Calculated results with some random noise added

| formula | space group | case | method | remark | result |
|---|---|---|---|---|---|
| wurtzite AlN | - | C_int [+2] | approximate r2SCAN | - | diffusion barrier (within the (0 0 1) plane) 1.88 eV |
| bulk 2H-MoS2 | - | Ta on Mo's site next to a vacancy of Mo | approximate HSE06 | - | binding energy (positive if they attract) (Fermi level at mid-gap) 0.11 eV |
| silicon | - | Mn_int in charge state +1, unpaired electrons: 4 | approximate r2SCAN | - | migration energy (in all three dimensions) 1.06 eV |
| rhombohedral LaAlO3 | R-3c | F atom occupying an O site next to a V_Al vacancy | approximate HSE06 | the host may rearrange around F_O–v_Al(+1) | thermodynamic charge transition level (+1/-2) from the valence band 0.92 eV |
| monoclinic HfO2 | P21/c | W on the Hf sublattice and Si on the Hf sublattice side by side | approximate HSE06 | - | binding energy (attraction positive) for Si_Hf(0) + W_Hf(0) → Si_Hf–W_Hf(0) 0.11 eV |
| InGaAs2 | P-4m2 | W migration by the interstitial mechanism, ordered zinc-blende, charge +2, unpaired electrons: 2 | approximate HSE06 | The search reached its limit of time before it had tried every likely hop, so a lower path is likelier than usual; If the spin changes on the way, to 4 unpaired electrons, the barrier in HSE06 could be as low as 0.90 eV | migration barrier (within the (0 0 1) plane) 1.12 eV |
| low quartz (SiO2) | - | 1NN complex of Ge occupying one Si site with the Al_Si substitutional defect | approximate HSE06 | - | ε(+1/0) above the valence band maximum -0.29 eV |
| HfZrO4 | Pc | N_O substitutional defect paired with F occupying one O site at nearest-neighbour distance, an ordered alloy | approximate HSE06 | - | complex binding energy, F_O(0) + N_O(-1) → F_O–N_O(-1) 0.06 eV |